Surrogate-model predictions for materials that may not exist.

According to ML-r2SCAN+rVV10 with HSE06 band edges, an orthorhombic BaPd(010)/tetragonal CaWO4(112) stack, fit 2 (remark: this method failed a lab check) has an electron barrier of 0.35 eV.